crystal  symmetry  system  theory  remark  (0/-) charge transition level above the VBM [eV]
Be3Al2P4  I-42m, No. 121  C incorporated on the P sublattice (C_P)  ML-HSE06  further charges may be stable  0.0
ZnAl4As4Te  P-43m, No. 215  native As interstitial (As_i)  ML-HSE06  further charges may be stable  1.2
AlN  F-43m  Si on N's site  ML-HSE06  further charges may be stable  3.1
Sb4SeS5  C2  S vacancy  ML-HSE06  further charges may be stable  1.4
Pt2SnS6  C2/m, No. 12  H at an interstitial site (H_i)  ML-DD-RSH-CAM  further charges may be stable  1.8
CuIn3P2Te2  P-4m2  O on P's site  ML-r2SCAN+rVV10 with HSE06 band edges  further charges may be stable  0.6
In3AsS3  Cm, No. 8  In antisite on the S site (In_S)  ML-r2SCAN with HSE06 band edges  further charges may be stable  1.2
zirconium(II) fluoride (ZrF2)  P63/mmc, No. 194  Zr vacancy (V_Zr)  ML-r2SCAN+rVV10 with HSE06 band edges  further charges may be stable  0.7
Ga4SnTe7  Pmn21, No. 31  C incorporated on the Sn sublattice (C_Sn)  ML-DD-RSH-CAM  further charges may be stable  1.1
Hf3O3N2  Cm  Al on Hf's site  ML-HSE06  further charges may be stable  0.4
Mg3ZnSe4  P-43m, No. 215  Zn antisite on the Se site (Zn_Se)  ML-DD-RSH-CAM  further charges may be stable  3.8
YScO2(O2)  Cm  N on O's site  ML-HSE06  further charges may be stable  2.6